Estimated by a model fitted to DFT

film of Fm-3m DyH2(111) on R-3m PtCoO2(0001) by surrogate r2SCAN+rVV10 => work of separation per unit area 5 J m-2
film of I41md NbP(101) on Fm-3m ErSb(100) by surrogate r2SCAN+rVV10 => work of separation per unit area 1.8 J m-2
film of Cmmm Nb5B6(010) on R-3m Ti8C5(01-15) by surrogate r2SCAN+rVV10 => work of separation per unit area 4.6 J m-2
film of Fm-3m Ir2P(100) on I-42d CuBSe2(101) by surrogate r2SCAN+rVV10 (remark: this method failed a lab check: work of separation) => work of separation per unit area 2.2 J m-2